Machine-learning estimates, not calculations

We ran ML-estimated r2SCAN+rVV10 on Pm-3m ScPd3(100) on P21/m ZrTe3(001) and found that its work of separation W_sep is 1.9 J/m².

We ran ML-estimated r2SCAN+rVV10 on Bi4Si3O12(110) [I-43d] on a Cs2ZrCl6(110) [Fm-3m] substrate and found that its work of separation W_sep is 0.2 J/m².

We ran ML-estimated r2SCAN+rVV10 on P63/mmc Zr(10-10) on P6/mmm ScB2(0001) and found that its work of separation W_sep is 7.8 J/m².

When YP(100) [Fm-3m] on a NdHg(100) [Pm-3m] substrate is calculated with ML-estimated r2SCAN+rVV10, the work of separation W_sep is 1.5 J/m².

When SrTl(100) [Pm-3m] on a W(100) [Pm-3n] substrate is calculated with ML-estimated r2SCAN+rVV10, the work of separation W_sep is 2.7 J/m².

We ran ML-estimated r2SCAN+rVV10 on MoC(10-10) [P-6m2] on a Cu2CdSiTe4(001) [I-42m] substrate (remark: this method failed a lab check: work of separation) and found that its work of separation W_sep is 1.1 J/m².

When ZnIn2Te4(100) [I-4] on a CdSe(110) [F-43m] substrate is calculated with ML-estimated r2SCAN+rVV10, the work of separation W_sep is 0.2 J/m².

When Cs2GeF6(111) [Fm-3m] on a BaS(100) [Fm-3m] substrate is calculated with ML-estimated r2SCAN+rVV10, the work of separation W_sep is 0.2 J/m².

We ran ML-estimated r2SCAN+rVV10 on AlN(11-20) [P63mc] on a LaGaO3(110) [Pnma] substrate and found that its work of separation W_sep is 2.3 J/m².

We ran ML-estimated r2SCAN+rVV10 on GeTe(11-20) [R3m] on a ZrO2(001) [P42/nmc] substrate and found that its work of separation W_sep is 0.4 J/m².

When Im-3m Na(111) on P-4m2 AlGaAs2(100) [zincblende (110)] is calculated with ML-estimated r2SCAN+rVV10 (remark: this method failed a lab check: work of separation), the work of separation W_sep is 0.9 J/m².

When Hf(0001) [P63/mmc] on a Ca(110) [Fm-3m] substrate is calculated with ML-estimated r2SCAN+rVV10, the work of separation W_sep is 1.7 J/m².

When P63/mmc Tm(0001) on Fd-3m YPt2(111) is calculated with ML-estimated r2SCAN+rVV10, the work of separation W_sep is 3.9 J/m².

When Hf(0001)/NaF(001) (rock salt structure) is calculated with ML-estimated r2SCAN+rVV10 (remark: this method failed a lab check: a work of adhesion's change between two substrates), the work of separation W_sep is 0.6 J/m².

We ran ML-estimated r2SCAN+rVV10 on Hf(0001) on ZrSi(111) (FeB structure) (remark: this method has passed no lab check, and failed one on pairs that react) and found that its work of separation W_sep is 3.5 J/m².

When Co2FeAl(110) [Fm-3m] on a NiB(010) [Cmcm] substrate is calculated with ML-estimated r2SCAN+rVV10, the work of separation W_sep is 3.8 J/m².

We ran ML-estimated r2SCAN+rVV10 on InSb(100) [F-43m] on a NaScO2(10-14) [R-3m] substrate and found that its work of separation W_sep is 0.6 J/m².

When P4/mmm Ba2Nb5O9(001) on I4/mmm TiAl3(001) is calculated with ML-estimated r2SCAN+rVV10, the work of separation W_sep is 2.1 J/m².

When PdAs2(110) [Pa-3] on a Sn(101) [I41/amd] substrate is calculated with ML-estimated r2SCAN+rVV10, the work of separation W_sep is 1.5 J/m².

We ran ML-estimated r2SCAN+rVV10 on Pm-3m K3OI(100) on R-3m RbSmO2(10-14) and found that its work of separation W_sep is 0.9 J/m².

We ran ML-estimated r2SCAN+rVV10 on I4/mmm In(101) on I4/mmm Hf3Te2(001) and found that its work of separation W_sep is 0.5 J/m².

We ran ML-estimated r2SCAN+rVV10 on NiB(111) [Cmcm] on a NaScO2(10-14) [R-3m] substrate (remark: this method failed a lab check: work of separation) and found that its work of separation W_sep is 1 J/m².

We ran ML-estimated r2SCAN+rVV10 on Fm-3m TmN(100) on Fm-3m PbS(100) and found that its work of separation W_sep is 0.7 J/m².

We ran ML-estimated r2SCAN+rVV10 on BeTe(100) [F-43m] on a Rb2S(110) [Fm-3m] substrate and found that its work of separation W_sep is 0.9 J/m².